Machine-learning estimates, not calculations

Formula & System & Method & Remark & Result \\
\hline
α-Al2O3 & Li on Al's site next to P on O's site & ML-predicted HSE06 & shallow levels aren't counted & ε(-2/-3) − E_V 4.87 eV \\
monoclinic HfO2 & Na-on-Hf substitution adjacent to Cu occupying one Hf site & estimated HSE06 & shallow levels aren't counted & E(-5/-6) − E_VBM 3.95 eV \\
4H-SiC & extra, interstitial copper atom next to an extra, interstitial lithium atom & estimated HSE06 & shallow levels aren't counted & ε(+2/0) referenced to the valence band edge 2.03 eV \\
baddeleyite (ZrO2) & nearest-neighbor pair of an extra, interstitial nickel atom and sulfur substituting for oxygen & ML-estimated HSE06 & shallow levels aren't counted & transition level for -1/-2 relative to the VBM 5.04 eV \\